The numbers that follow are not calculations or measurements: all are machine-learned estimates of what the specified method would give. Some random noise has been added.

Note that the estimated DFT-r2SCAN relaxed adhesion energy (work per area to split the interface, minimized over which surface keeps the impurity) for the Ag (001)/PdCoO$_2$ (01$\bar{1}$2) (delafossite type) boundary decorated with 8.1 atoms/nm² of magnesium (remark: not checked against measurements) is about 1.7 J/m2.
Based on estimated r2SCAN+rVV10, the film-substrate work of separation (including relaxation, with the impurity remaining on the surface where it is more stable) for Ti-terminated Ti$_5$Si$_3$ (0001) (Mn5Si3 type) covered first with nitrogen at 0.86 monolayer coverage and then with Ag (111) (remark: this method has passed no lab check, and failed one on pairs that react) is estimated at about 1.15 J/m2.
Density functional theory with estimated r2SCAN+rVV10 puts the relaxed work of separation (impurity left on the energetically preferred surface) for the Cr (110)/Ta$_2$C (0001) (anti-CdI2 type) boundary decorated with hydrogen at a dose of 7.6e14 cm^-2 (remark: this method has passed no lab check, and failed one on pairs that react) at about 4.4 J/m2.
At the estimated DFT-r2SCAN level, the work of separation for the Ca (111)-on-N-terminated Ta$_2$N (11$\bar{2}$1) (ε-Fe2N type) interface carrying an amount of chromium equivalent to 0.38 ML (remark: not checked against measurements) is 2.03 J/m2.
When V-terminated SrVO$_3$ (001) (cubic perovskite type) coated with Mo (110), with zirconium at 9.1 atoms per nm² at the boundary (remark: not checked against measurements) is treated with estimated DFT-r2SCAN, the relaxed work of separation (impurity left on the energetically preferred surface) is 2.8 J/m2.
When an overlayer of Cu (001) on W$_5$Si$_3$ (101) (W5Si3 type) with an amount of carbon equivalent to 0.88 ML at the buried interface (remark: this method has passed no lab check, and failed one on pairs that react) is treated with estimated r2SCAN+rVV10, the interfacial work of separation (both surfaces relaxed, impurity retained by the one that binds it more strongly) is 2.3 J/m2.
The table lists the estimated DFT-r2SCAN relaxed interfacial work of separation for a layer of Ru (0001) on a substrate of O-terminated PdCoO$_2$ (0001) (delafossite type) with carbon at a coverage of 0.86 ML sandwiched between them (remark: not checked against measurements) as 2.1 J/m2.
For the work of separation (relaxed separated slabs minus the joined interface, per unit area, with the impurity on its preferred side) of the Zn (0001)/NbB (111) (CrB type) stack with carbon at a dose of 8.5e14 cm^-2 between the layers (remark: this method has passed no lab check, and failed one on pairs that react), estimated r2SCAN+rVV10 yields 1.0 J/m2.
For an interface holding 3.9 atoms of fluorine per square nanometre between Ni (111) and N-terminated Ta$_2$N ($\bar{1}$2$\bar{1}$1) (ε-Fe2N type) (remark: this method has passed no lab check, and failed one on pairs that react), estimated r2SCAN+rVV10 gives the relaxed separation energy per unit area as 1.9 J/m2.
Modelling an interface holding carbon at 2.7 atoms per nm² between W (110) and YAlO$_3$ (010) (orthorhombic perovskite type) (remark: this method failed a lab check: a work of adhesion's change between two substrates) with estimated r2SCAN+rVV10, one finds that the film-substrate work of separation (including relaxation, with the impurity remaining on the surface where it is more stable) is 2.4 J/m2.
We consider CuPd (110) on ZnGa$_2$O$_4$ (001) (spinel type) with 2.9 atoms/nm² of nitrogen trapped beneath the film (remark: this method failed a lab check: a work of adhesion's change between two substrates), for which the estimated r2SCAN+rVV10 work of separation is 1.4 J/m2.
For the relaxed film-substrate work of separation for an interface holding 11.7 atoms/nm² of oxygen between Fe (110) and Sn-terminated Zr$_2$SnC (0001) (211 MAX type) (remark: not checked against measurements), the estimated DFT-r2SCAN value is about 0.25 J/m2.
What does estimated DFT-r2SCAN give for the relaxed adhesion energy (work per area to split the interface, minimized over which surface keeps the impurity) of the Pd (001)/RuO$_2$ (100) (rutile type) stack with 12.0 atoms of oxygen per square nanometre between the layers (remark: not checked against measurements)? 1.1 J/m2.
Estimated DFT-r2SCAN predicts the relaxed film-substrate work of separation for RuAl (110)/ZrO$_2$ (111) (baddeleyite structure) with 4.0 atoms/nm² of phosphorus between film and substrate (remark: not checked against measurements) to be 0.0 J/m2.
For Cu (001)/Pd$_2$Si (11$\bar{2}$1) (Fe2P type) with a sheet density of 4.7e14 carbon atoms per cm² between film and substrate (remark: this method has passed no lab check, and failed one on pairs that react), estimated r2SCAN+rVV10 gives the relaxed film-substrate work of separation as 2.5 J/m2.
Our estimated DFT-r2SCAN estimate of the relaxed film-substrate work of separation for Ni$_2$Si (101) (Co2Si type) coated with Cu$_3$Au (111), with oxygen impurities at 9.5e14 cm⁻² at the boundary (remark: not checked against measurements) is about 0.7 J/m2.
Density functional theory with estimated DFT-r2SCAN puts the work of separation after relaxation for a film of Na (110) on Sn-terminated Zr$_2$SnC (0001) (211 MAX type) with 1.1e15 fluorine atoms per square centimetre at the interface (remark: not checked against measurements) at 1.9 J/m2.
Note that the estimated r2SCAN+rVV10 relaxed work of adhesion for the interface between Os (0001) and C-terminated WC (0001) (tungsten carbide type) containing phosphorus at a coverage of 0.62 ML (remark: this method has passed no lab check, and failed one on pairs that react) is 2.5 J/m2.
